## KNbTeO6 [P41]
ML-r2SCAN results
hole mass (along c): 4.8 m_e

## Dy4Mn5Zn4O18 [P-1]
ML-r2SCAN+U results
hole mass (along c): 1.71 m_e

## GdLa(PO4)2 [I-4m2]
ML-r2SCAN results
hole mass (along c): 5.6 m_e

## Na6Li3Np9PbS20 [P-1]
ML-r2SCAN+rVV10 results
hole mass (along c): 6.6 m_e